These calculated values have been blurred a little, so none is exact

With approximate HSE, we obtain for a La–La defect pair (LaAl–LaAl) in sapphire (aluminium oxide) a transition level ε(0/-1) measured down from the CBM of 0.42 eV.

Calculations on diffusion of interstitial Ni in polar orthorhombic hafnium dioxide (q=0) with approximate r²SCAN yield a [0 0 1] migration barrier of 0.81 eV.

With approximate HSE, we obtain for an Y–H defect pair (Y_Zr–H_i) in monoclinic zirconium oxide a complex binding energy for (Y_Zr–H_i)^+1 formed from Y_Zr^0 + H_i^+1 (positive if bound) of -0.26 eV.

Calculations on C on Si's site next to a vacancy of N in beta-Si3N4 (P63/m) with approximate HSE (remark: C_Si–v_N can rearrange into a lower defect) yield a complex binding energy for (C_Si–Va_N)^-2 formed from C_Si^-1 + Va_N^-1 (positive if bound) of 2.07 eV.

With approximate HSE, we obtain for a C–vacancy defect pair (CN–VB) in c-boron nitride (remark: C_N–v_B can rearrange into a lower defect) a complex binding energy for (C_N–Va_B)^0 formed from C_N^0 + Va_B^0 (positive if bound) of 1.89 eV.

Calculations on a Si–Ti defect pair (SiGa–TiGa) in β-gallia with approximate HSE yield a complex binding energy for (Si_Ga–Ti_Ga)^+1 formed from Si_Ga^+1 + Ti_Ga^0 (positive if bound) of -0.19 eV.

Calculations on a S–Ti defect pair (SN–TiAl) in wurtzite aluminium nitride with approximate HSE yield a complex binding energy for (S_N–Ti_Al)^+2 formed from S_N^+1 + Ti_Al^+1 (positive if bound) of -0.76 eV.

Calculations on an Al–Ti defect pair (AlZr–TiHf) in HfZrO4 (hafnium zirconate) (Pc) (an ordered alloy) with approximate HSE (remark: the host may rearrange around Al_Zr–Ti_Hf(+1); the host may rearrange around Al_Zr–Ti_Hf(+2)) yield a transition level ε(+2/+1) measured from the VBM of 0.49 eV.

Calculations on a F–vacancy defect pair (FO–VSr) in tetragonal strontium titanium oxide with approximate HSE (remark: sensitive to the host's soft mode; the perfect host can distort, which the reference lacks; the host may rearrange around F_O–v_Sr(+2); a lower state of F_O–v_Sr(+2) may be missing; the host may rearrange around v_Sr(0)) yield a complex binding energy for (F_O–Va_Sr)^+2 formed from F_O^+1 + Va_Sr^0 + h⁺ (positive if bound) of 0.42 eV.

Calculations on a Pt–F defect pair (Pt_Si–F_i) in diamond cubic elemental silicon with approximate HSE yield a complex binding energy for neutral defects (positive if bound) of 1.97 eV.

With approximate HSE, we obtain for diffusion of interstitial Pd in α-quartz silicon(IV) oxide (q=0) a [0 0 1] migration barrier of 0.03 eV.

With approximate HSE, we obtain for Si on In's site next to a vacancy of In in bixbyite In2O3 (Ia-3) a complex binding energy for Fermi energy at the conduction band edge (positive if bound) of 1.53 eV.